Calculated results with some random noise added

approximate HSE06 hybrid DFT gives La on Zr's site next to N on O's site in monoclinic ZrO2 in P21/c a pairing energy (energy released on pairing) for neutral defects of 1.82 eV.
approximate HSE06 hybrid DFT gives the $\mathrm{Ta_{Hf}}$-$\mathrm{Zr_{Hf}}$ complex in monoclinic hafnium(IV) oxide in P2$_{1}$/c a pairing energy (energy released on pairing) for Fermi level at the host's own trapped hole's level of -0.01 eV.
approximate HSE06 hybrid DFT predicts that the $\mathrm{Si_{In}}$-$\mathrm{V_{In}}$ complex in CuAu-I ordered In$_{0.5}$Ga$_{0.5}$As (ordered arrangement of the alloy atoms) (remark: v_In can rearrange into a lower defect) has a pairing energy (energy released on pairing) for ($\mathrm{Si_{In}}$-$\mathrm{V_{In}}$)[-2] from $\mathrm{Si_{In}}$[+1] + $\mathrm{V_{In}}$[-2] + e⁻ of 0.88 eV.
approximate HSE06 hybrid DFT gives the $\mathrm{V_{O}}$-$\mathrm{V_{O}}$ complex in hafnium(IV) silicate (HfSiO$_{4}$) in I4$_{1}$/amd a pairing energy (energy released on pairing) for ($\mathrm{V_{O}}$-$\mathrm{V_{O}}$)[+4] from $\mathrm{V_{O}}$[+2] + $\mathrm{V_{O}}$[+2] of 1.31 eV.
approximate HSE06 hybrid DFT gives Ge on Al's site next to a vacancy of Al in wurtzite AlN in P63mc (remark: v_Al can rearrange into a lower defect) a pairing energy (energy released on pairing) for ($\mathrm{Ge_{Al}}$-$\mathrm{V_{Al}}$)[-2] from $\mathrm{Ge_{Al}}$[+1] + $\mathrm{V_{Al}}$[-3] of 1.59 eV.
approximate HSE06 hybrid DFT gives the $\mathrm{Mg_{Si}}$-$\mathrm{Mg_{Si}}$ complex in 4H-carborundum (remark: Mg_Si–Mg_Si can rearrange into a lower defect) a pairing energy (energy released on pairing) for E$_{F}$ = E$_{v}$ + E$_{g}$/2 of -0.96 eV.
approximate HSE06 hybrid DFT predicts that Se on S's site next to W on Mo's site in 2H-MoS2 in P63/mmc has a pairing energy (energy released on pairing) for n-type limit, E$_{F}$ = E$_{c}$ of -0.12 eV.
approximate HSE06 hybrid DFT predicts that Al on Hf's site next to Y on Hf's site in HfZrO4 in Pc (an ordered alloy) (remark: the host may rearrange around Al_Hf–Y_Hf(0)) has a pairing energy (energy released on pairing) for neutral defects of 1.73 eV.